These notes report only estimates from a machine-learned model of what the named methods would give, not calculations or measurements. Some random noise has been added.

The surrogate r2SCAN number for the minimum segregation energy (interface minus semiconductor interior, at the most favourable site) of an extra H atom between lattice sites at the buried interface of Mo3Si (A15)-covered Ge(111) (remark: an idealized interface) is -1.2 eV.
Checked the surrogate HSE06 neutral-pair binding energy for the nearest-neighbour configuration of the Na_Al substitutional defect and F at a site normally held by O in Al2O3 (R-3c) and got 7.1 eV.
For reference, the surrogate HSE06 neutral-pair binding energy for Br on the Si sublattice in the first coordination shell of Be at a site normally held by Si in Si is about 2.78 eV.
For the Zn-on-Si substitution at the interface of SiGe(110) with an overlayer of Gd (hcp) (remark: an idealized interface), the bulk-to-interface segregation energy expected from surrogate r2SCAN is about -1.1 eV.
Based on surrogate r2SCAN, the best-site segregation energy (interface minus semiconductor interior) for Yb on Si(110) with a single Zr interstitial at the interface (remark: an idealized interface) is estimated at -2.2 eV.
Within the surrogate HSE06 approximation, the binding energy (cost of moving the two defects far apart, all species neutral) for the first-neighbour pair formed by a single Mn interstitial and Mo on the Hf sublattice in HfO2 (Pca21) takes the value about 5.3 eV.
Method: surrogate HSE06; property: binding energy; structure: one Na atom in an interstitial position as a nearest neighbour of interstitial Ru in Sc2O3 (remark: all defects neutral); value: 0.3 eV.
Next is a monovacancy with three Se substituted in its first shell in Si (Fd-3m) after capturing one Nb atom in an interstitial position (remark: all defects neutral), where surrogate HSE06 puts the interstitial trapping energy at about 1.69 eV.
Question: For the TiN(001)/W5Si3-type Mo5Si3(101) interface after the addition of Cl at 13.5 atoms per nm² (remark: this method has passed no lab check, and failed one on pairs that react), what is the relaxed work of adhesion in surrogate r2SCAN+rVV10? Answer: 2.62 J/m².
Evaluating the neutral-pair binding energy for the 1NN complex of the Br_O substitutional defect with the F_O substitutional defect in θ-Al2O3 with surrogate HSE06 gives -0.9 eV.
For an interstitial Ti atom next to a single H atom replacing Si in silicon, the pair dissociation energy (energy needed to split the neutral pair into isolated neutral defects) expected from surrogate HSE06 is 2.8 eV.
The surrogate r2SCAN value of the segregation energy per dopant atom for an interstitial Fe atom in the interfacial region of Mo3Si/Si(111) (remark: an idealized interface) is -1.4 eV.
For reference, the surrogate r2SCAN relaxed film-substrate work of separation for the interface between Cu(001) and TiSi-ended Ti5Si3(0001) (Mn5Si3 structure) containing 6.3 atoms/nm² of H (remark: not checked against measurements) is 2.05 J/m².
